Surrogate-model predictions

Q: What does ML-estimated HSE06 give for Se substituting for O beside As substituting for O in theta-Al2O3 (remark: shallow levels aren't counted)?
A: The 0/-1 ionization level above the VBM is 3.5 eV.

Q: What does surrogate HSE06 give for a nearest-neighbor pair of phosphorus in place of one gallium atom and iron at a gallium site in β-Ga2O3 (remark: shallow levels aren't counted)?
A: The ε(+2/+1) above the valence band maximum is 2.85 eV.

Q: What does ML-r2SCAN give for interstitial vanadium diffusion in α-quartz GeO2 (net charge +5)?
A: The migration barrier is 1.25 eV.

Q: What does ML-predicted HSE06 give for Al on the Si site paired with an Al_Si substitution in 3C-SiC?
A: The binding energy for Al_Si(-1) + Al_Si(0) → Al_Si–Al_Si(-1) is 0.12 eV.

Q: What does ML-HSE06 give for a nearest-neighbor pair of a Ni_i interstitial and a missing Hf atom in m-HfO2?
A: The binding energy of the neutral pair is 5.69 eV.

Q: What does ML-HSE06 give for a complex of Na in place of one Zr atom and an extra, interstitial O atom in monoclinic ZrO2 (space group P21/c) (remark: shallow levels aren't counted)?
A: The ε(-3/-5) above the valence band maximum is 3.1 eV.

Task: estimate the ML-HSE06 result for a Ga atom occupying an Al site next to a Ni atom occupying an Al site in rhombohedral LaAlO3 (remark: shallow levels aren't counted).
Answer: ε(+2/+1) above the valence band maximum 0.32 eV

Q: What does ML-estimated HSE06 give for a nearest-neighbor pair of an extra, interstitial Na atom and substitutional Te on the As sublattice in zinc-blende GaAs?
A: The binding energy (positive if they attract) (Te_As(+1) + Na_i(+1) + 2 e⁻ → Te_As–Na_i(0)) is -0.14 eV.

Q: What does ML-HSE06 give for Be on Mo's site next to C on S's site in molybdenite (MoS2) (space group P63/mmc)?
A: The pair binding energy (Be_Mo(0) + C_S(0) → Be_Mo–C_S(0)) is 1.4 eV.

Q: What does estimated r2SCAN give for the +1 state of the interstitial Bi atom in WS2 (bulk 2H)?
A: The kinetic barrier to long-range diffusion is 1.32 eV.

Task: estimate the ML-HSE06 result for C on the Al sublattice in the first coordination shell of substitutional Sc on the Al site in 2H-AlN.
Answer: binding energy for all-neutral constituents 0.61 eV

Task: estimate the estimated HSE06 result for a complex of a Sn_Ga substitution and a cobalt atom at an interstitial site in wurtzite GaN.
Answer: neutral-state association energy -0.2 eV